Wherever a method is named below, the value is a machine-learned estimate of what it would give, not a calculation or measurement. Some random noise has been added.

For TiAl(101) on olivine-type BeAl2O4(101) with 4.4 atoms/nm² of C trapped beneath the film (remark: this method failed a lab check: a work of adhesion's change between two substrates), we find the surrogate r2SCAN+rVV10 work of adhesion (energy per area to part the interface into relaxed surfaces, leaving the impurity where the energy is lower) to be 1.9 J/m².
Property: relaxed separation work; system: a layer of Ag(111) on a substrate of W5Si3-type Mo5Si3(101) with 10.6 H atoms per square nanometre sandwiched between them (remark: this method has passed no lab check, and failed one on pairs that react); surrogate r2SCAN+rVV10 value: 1.6 J/m².
The table lists the surrogate r2SCAN+rVV10 relaxed separation energy per unit area for an overlayer of La(111) on TaB(111) (CrB structure) with an amount of Cl equivalent to 0.86 ML at the buried interface (remark: this method has passed no lab check, and failed one on pairs that react) as 2.18 J/m².
Surrogate r2SCAN puts the work of separation (relaxed, with the impurity staying on whichever surface gives the lower energy) for Rh(001)/bixbyite-type Sc2O3(110) with Ti at 7.3 atoms per nm² between film and substrate (remark: not checked against measurements) at 2.4 J/m².
Checked the surrogate r2SCAN work of separation after relaxation for a layer of Nb(110) on a substrate of Ti-ended 211 MAX-type Ti2AlN(0001) with 5.2 atoms of S per square nanometre sandwiched between them (remark: not checked against measurements) and got about 2.41 J/m2.
When Pt(001) on Li-ended γ-LiAlO2-type LiAlO2(101) with S at a dose of 9.6e14 cm^-2 where the two meet (remark: not checked against measurements) is treated with surrogate r2SCAN, the impurity-modified work of separation is 0.12 J/m².
